# Learned estimates of DFT results for materials that may not exist

| Crystal | Theory | Rigid work of separation [J/m2] |
|---|---|---|
| Ir (100)/ZrNCl monolayer contact | ML-r2SCAN+rVV10 | 0.42 |
| Pd (110)/BiOCl monolayer contact | ML-r2SCAN+rVV10 | 0.83 |
| Al (110)/SnS monolayer contact | ML-r2SCAN+rVV10 | 0.94 |
| Pt (100)/PdS₂ monolayer contact | ML-r2SCAN+rVV10 | 1.92 |
| Cd (101̄0)/α-In₂Se₃ monolayer (tetrahedral In down) contact | ML-r2SCAN+rVV10 | 0.32 |
| monolayer MoS2 on NiTe2 | ML-r2SCAN+rVV10 | 0.30 |
| monolayer ZrSe2 on ZrSiTe | ML-r2SCAN+rVV10 | 0.27 |
| Co (0001)/PdSe₂ monolayer contact | ML-r2SCAN+rVV10 | 2.96 |